# Neural-network predictions for real and hypothetical materials

When Pb2Co4S9F2 (C2/m) is calculated with ML-r2SCAN, the infrared intensity sum is 3187 km/mol.
When HfZnCa2S5 (Cmc21) is calculated with ML-r²SCAN+rVV10 and r²SCAN, the infrared intensity sum is 4481 km/mol.
We ran ML-r2SCAN on AgGaSe2O8 (C2/m) and found that its infrared intensity sum is 6182 km/mol.
We ran ML-r2SCAN on Ag6SrF8 (R-3) and found that its infrared intensity sum is 2514 km/mol.
When CuRuWO6 (C2/c) is calculated with ML-PBEsol+U, the infrared intensity sum is 10810 km/mol.
We ran ML-r²SCAN+rVV10 and r²SCAN on Hf4Ba5Se13 (I4/mmm) and found that its infrared intensity sum is 12286 km/mol.
We ran ML-r2SCAN on Zn8V4K3FrSe16 (P-1) and found that its infrared intensity sum is 3292 km/mol.
When ScO2 (C2/m) is calculated with ML-r2SCAN, the infrared intensity sum is 2946 km/mol.
When RhGdSr3S6 (I-4m2) is calculated with ML-r²SCAN and HSE06, the infrared intensity sum is 4054 km/mol.
We ran ML-r²SCAN+rVV10 and r²SCAN on Ta2SrS6 (P21) and found that its infrared intensity sum is 4338 km/mol.
When KNa3O2 (Ibam) is calculated with ML-r2SCAN, the infrared intensity sum is 1666 km/mol.
When ullmannite-type IrBiSe is calculated with ML-r2SCAN, the infrared intensity sum is 492 km/mol.